Y₂GeSe₂Cl₃ [Imma, #74]
functional: ML-DFT (r2SCAN)
imaginary part of the interband dielectric function at 5 eV: 3.86

Al₈Cu₂Ni₃ [Cmmm, #65]
functional: ML-DFT (r2SCAN)
imaginary part of the interband dielectric function at 5 eV: 7.40

RhZr₃B₂ [I4mm, #107]
functional: ML-DFT (r2SCAN)
imaginary part of the interband dielectric function at 5 eV: 10.4

AgRhY₂C [P4/mmm, #123]
functional: ML-DFT (r2SCAN)
imaginary part of the interband dielectric function at 5 eV: 5.79

Ga₃NiRh₂ [P4/mmm, #123]
functional: ML-DFT (r2SCAN)
imaginary part of the interband dielectric function at 5 eV: 6.81

Ag₄Sr₂Te₃Si [P4̄m2, #115]
functional: ML-DFT (r2SCAN)
imaginary part of the interband dielectric function at 5 eV: 7.31

PdIr₃La₂Ge₄ [P4̄m2, #115]
functional: ML-DFT (r2SCAN)
imaginary part of the interband dielectric function at 5 eV: 8.34

Cr₄Rh₃Fe [I4/mmm, #139]
functional: ML-DFT (r2SCAN)
imaginary part of the interband dielectric function at 5 eV: 7.98

SrMgZn2Ga2 [P-3m1]
functional: ML-DFT (r2SCAN)
imaginary part of the interband dielectric function at 5 eV: 4.23

Al₂NiZr [Cmcm, #63]
functional: ML-DFT (r2SCAN)
imaginary part of the interband dielectric function at 5 eV: 11.1

Mo₂Nb₂Ta₁₂HfBa [R3m, #160]
functional: ML-DFT (r2SCAN)
imaginary part of the interband dielectric function at 5 eV: 12.4

TiVMoGa [P4mm]
functional: ML-DFT (r2SCAN)
imaginary part of the interband dielectric function at 5 eV: 11.4

YZn3B4MoRu9 [Immm]
functional: ML-DFT (r2SCAN)
imaginary part of the interband dielectric function at 5 eV: 9.5

Cu₄Zn₁₀Al₂La [R3̄m, #166]
functional: ML-DFT (r2SCAN)
imaginary part of the interband dielectric function at 5 eV: 5.36

Cu₃BSe₄ [I4̄2m, #121]
functional: ML-DFT (r2SCAN)
imaginary part of the interband dielectric function at 5 eV: 6.76

ZnCaAg₆Ba₂ [C2/m, #12]
functional: ML-DFT (r2SCAN)
imaginary part of the interband dielectric function at 5 eV: 3.72

Zn₅CuSc₆ [Cmmm, #65]
functional: ML-DFT (r2SCAN)
imaginary part of the interband dielectric function at 5 eV: 7.34

In₄Pd₂CuCa [Amm2, #38]
functional: ML-DFT (r2SCAN)
imaginary part of the interband dielectric function at 5 eV: 4.88

Cu₂Pd [P3̄m1, #164]
functional: ML-DFT (r2SCAN)
imaginary part of the interband dielectric function at 5 eV: 5.30

Zr₃HfAu₃ [P6₃/m, #176]
functional: ML-DFT (r2SCAN)
imaginary part of the interband dielectric function at 5 eV: 8.6

Ba3Ni2Al7 [R-3m]
functional: ML-DFT (r2SCAN)
imaginary part of the interband dielectric function at 5 eV: 5.68

AlGa₂Sc₈ [Immm, #71]
functional: ML-DFT (r2SCAN)
imaginary part of the interband dielectric function at 5 eV: 6.24

AuV₄C₂Se [P6̄m2, #187]
functional: ML-DFT (r2SCAN)
imaginary part of the interband dielectric function at 5 eV: 11.6

Ga₂Cu₈Si [C2/m, #12]
functional: ML-DFT (r2SCAN)
imaginary part of the interband dielectric function at 5 eV: 7.32

Rh₂Ga₄V₅Ti₅ [Pmmn, #59]
functional: ML-DFT (r2SCAN)
imaginary part of the interband dielectric function at 5 eV: 9.2

RhNiBa₂Si₂ [P4̄m2, #115]
functional: ML-r2SCAN+rVV10
imaginary part of the interband dielectric function at 5 eV: 4.44

ZnPdAu₂Mg₂Y₃ [Amm2, #38]
functional: ML-DFT (r2SCAN)
imaginary part of the interband dielectric function at 5 eV: 6.03

Al₁₆Rh₇Ti₆ [Fm3̄m, #225]
functional: ML-DFT (r2SCAN)
imaginary part of the interband dielectric function at 5 eV: 8.35

ZnTiSr₂C [P4/mmm, #123]
functional: ML-DFT (r2SCAN)
imaginary part of the interband dielectric function at 5 eV: 4.11

HgCu₄AlHo [P4mm, #99]
functional: ML-DFT (r2SCAN)
imaginary part of the interband dielectric function at 5 eV: 6.58

Sb₂WRh₉ [P4/mmm, #123]
functional: ML-DFT (r2SCAN)
imaginary part of the interband dielectric function at 5 eV: 8.13

Zn₃Ba₃Ge₂ [Cmcm, #63]
functional: ML-DFT (r2SCAN)
imaginary part of the interband dielectric function at 5 eV: 5.53